ML-DFT (r2SCAN) gives La2RhSr3 [Fmmm] an average sound speed v_avg of 1.67 km/s. ML-r²SCAN+rVV10 gives SnTe5Tl2 [I4/mcm, No. 140] an average sound speed v_avg of 1.55 km/s. ML-r²SCAN+rVV10 gives FSb [P2_1/m, No. 11] an average sound speed v_avg of 1.56 km/s. ML-DFT (r2SCAN) predicts that ZrPt6Ga [P4/mmm] has an average sound speed v_avg of 2.44 km/s. ML-r²SCAN+rVV10 gives Ga2O5Re [P-1, No. 2] an average sound speed v_avg of 3.70 km/s. ML-DFT (r2SCAN) predicts that AlCr2Fe2Ga2Rh [P-4m2, No. 115] has an average sound speed v_avg of 3.35 km/s. ML-DFT (r2SCAN) gives Bi8Na19O40Sm13 [P1, No. 1] an average sound speed v_avg of 2.60 km/s. ML-DFT (r2SCAN) gives Cu3Ge3La2 [C2/m, No. 12] an average sound speed v_avg of 2.95 km/s. ML-DFT (r2SCAN) gives Bi3CuS7Si [Cmmm, No. 65] an average sound speed v_avg of 2.23 km/s. ML-DFT (r2SCAN) predicts that Au2Si3 [P21/m] has an average sound speed v_avg of 2.34 km/s. ML-DFT (r2SCAN) predicts that RbZr2(AsO4)3 [R-3c] has an average sound speed v_avg of 3.62 km/s. ML-DFT (r2SCAN) predicts that AuGe3Ir4La2 [P-4m2, No. 115] has an average sound speed v_avg of 2.15 km/s. ML-DFT (r2SCAN) gives MnTe2 [Pa-3] an average sound speed v_avg of 2.35 km/s. ML-DFT (r2SCAN) predicts that LaPd5Sb2 [Immm, No. 71] has an average sound speed v_avg of 1.78 km/s. ML-DFT (r2SCAN) predicts that Ga2S2Se [I4_1md, No. 109] has an average sound speed v_avg of 2.69 km/s. ML-DFT (r2SCAN) predicts that CoSc4Al5 [P4/mmm] has an average sound speed v_avg of 4.43 km/s. ML-r²SCAN+rVV10 gives Li3WOSe3Br [Pca21] an average sound speed v_avg of 1.76 km/s. ML-DFT (r2SCAN) predicts that Y7Sc6Ge2B4 [R-3m] has an average sound speed v_avg of 3.55 km/s. ML-r²SCAN+U predicts that Fe2SbPtS6 [I4mm] has an average sound speed v_avg of 2.59 km/s. ML-DFT (r2SCAN) gives CaCu3Si2 [P6/mmm] an average sound speed v_avg of 3.71 km/s. ML-DFT (r2SCAN) predicts that O6RhScSr3 [Fmm2, No. 42] has an average sound speed v_avg of 3.83 km/s. ML-DFT (r2SCAN) predicts that LaSSn2 [Pm, No. 6] has an average sound speed v_avg of 2.36 km/s. ML-DFT (r2SCAN) predicts that InPd2Ti2 [R-3m, No. 166] has an average sound speed v_avg of 2.38 km/s. ML-DFT (r2SCAN) predicts that B2Pt7Sr3 [R-3m, No. 166] has an average sound speed v_avg of 2.44 km/s.